A neutral Ba vacancy in Ba4SiSn2Bi2O7 (space group P-1) (Ba-rich) was studied in ML-r2SCAN+rVV10, where its formation energy E_f equals 5.5 eV.
Co₃PtN (space group No. 221) was studied in ML-DFT-r2SCAN, where its free-carrier plasma frequency equals 3.8 eV.
Within ML-DFT-HSE06, Ba₂CePtO₆ (space group No. 225) is found to have a high-frequency dielectric constant of 5.3.
Within ML-r2SCAN with hybrid band edges, amorphous Tm₀.₅Y₀.₅O₀.₉₁Hf₀.₂₃ deposited on 4H-SiC (remark: a learned potential made the glass; this method failed a lab check; 4f levels left out) is found to have a barrier height for electrons going from 4H-SiC to Tm₀.₅Y₀.₅O₀.₉₁Hf₀.₂₃ of -0.2 eV.
Within ML-DFT-HSE06, Sc₂SnO₅ (space group No. 15) is found to have an estimated band-gap energy of 5.4 eV.
amorphous B-Al-In-P-O (cation ratio B:Al:In:P = 44:26:18:12) was studied in ML-r2SCAN+rVV10 (remark: a learned potential made the glass), where its E-modulus equals 70 GPa.
V in Ru at 650 K was studied in ML-DFT-r2SCAN, where its GB segregation free energy equals -0.2 eV.
Within ML-DFT-r2SCAN, amorphous Al-Si-La-O (cation ratio Al:Si:La = 75:17:8) (remark: a learned potential made the glass) is found to have a formation energy of -3.2 eV/atom.
the InₓAl₁₋ₓAs (x = 0.6875)/Zn₀.₈₁₂₅Mg₀.₁₈₇₅S₀.₇₅Te₀.₂₅ heterojunction, coherently strained to (001)-oriented ZnS₀.₈₁₂₅Te₀.₁₈₇₅ was studied in ML-HSE06 + spin-orbit coupling (remark: this method failed a lab check), where its barrier height for holes going from In₀.₆₈₇₅Al₀.₃₁₂₅As to Zn₀.₈₁₂₅Mg₀.₁₈₇₅S₀.₇₅Te₀.₂₅ equals 1.0 eV.
Within an ML model of a learned potential, amorphous arsenic-tellurium-selenium-sulfur (24 at.% As, 57 at.% Te, 7 at.% Se and 12 at.% S) is found to have a density of 5.1 g/cm³.
Within ML-r2SCAN with HSE06 band edges, N on O's site in Ba2LaSbO6 (space group R-3) (in the growth that favours it most) (remark: further charges may be stable) is found to have a formation energy (E_F = E_g/2) of 2.4 eV.
Within ML-DFT-r2SCAN, GdGe22SbO48 (space group Cmm2) (remark: without LO-TO splitting) is found to have a highest optical phonon frequency at Γ of 872 1/cm.
Within ML-r2SCAN with HSE06's shift, amorphous Ge95Ca5 oxide (remark: a learned potential made the glass; this method failed a lab check) is found to have an estimated Tauc-plot optical bandgap of 4.7 eV.
Within ML-r2SCAN with HSE06 band edges, a Co_Al center in NaAlP₂S₆ (space group No. 163) (in the growth limit that most favours this defect) (remark: further charges may be stable) is found to have a formation energy (E_F = E_g/2) of 0.3 eV.
Within ML-DFT-r2SCAN, a stack with a mixed oxide of dysprosium (50%) and rubidium (50%) between amorphous SiO₂ and amorphous HfO₂ (remark: a learned potential made the glass; this method failed a lab check; the HfO2 is largely crystalline) is found to have a threshold-voltage change (ΔV_TH) of -1.20 V.
Within ML-r2SCAN+rVV10 with HSE06 band edges, an Au(110) contact to 1L-BiOCl (remark: this method failed a lab check) is found to have an electron barrier height of -0.1 eV.
Within ML-DFT-HSE06, amorphous arsenic-antimony-selenium (62 at.% As, 13 at.% Sb and 25 at.% Se) (remark: a learned potential made the glass) is found to have an estimated energy gap excluding band tails of 1.6 eV.
Within ML-PBEsol + spin-orbit coupling, Hf₃Zr₆Nb₃B₂P₅ (space group No. 187) is found to have an electron-phonon resistivity at 300 K of 45 μΩ·cm.
the Ba/InAs(110) contact was studied in ML-DFT-r2SCAN, where its interfacial energy γ equals -2.6 J m-2.
the InₓAl₁₋ₓP (x = 0.5625)/In₀.₇₅Al₀.₂₅As₀.₆₂₅P₀.₃₇₅ heterojunction, coherently strained to (001)-oriented ZnSe₀.₈₇₅Te₀.₁₂₅ was studied in ML-HSE06 + spin-orbit coupling (remark: this method failed a lab check), where its barrier height for electrons going from In₀.₅₆₂₅Al₀.₄₃₇₅P to In₀.₇₅Al₀.₂₅As₀.₆₂₅P₀.₃₇₅ equals -0.3 eV.
orthorhombic Ni₃B(011) on monoclinic HfSe₃(10-1), lattice match 2 was studied in ML-r2SCAN+rVV10 with HSE06 band edges (remark: this method failed a lab check), where its electron barrier height equals 0.6 eV.
Within ML-DFT-r2SCAN, Mg₃Pd₄Pt₃P₂ (space group No. 65) is found to have a formation energy from the elements of -0.7 eV/atom.
Within ML-r2SCAN+rVV10 with HSE06 band edges, a Re(10-10) contact to 1L-BiOCl (remark: this method failed a lab check) is found to have an electron barrier height of -0.3 eV.
Within ML-r2SCAN+rVV10 with HSE06 band edges, a Zn(0001) contact to 1L-GaS (remark: this method failed a lab check) is found to have an electron barrier height of 0.6 eV.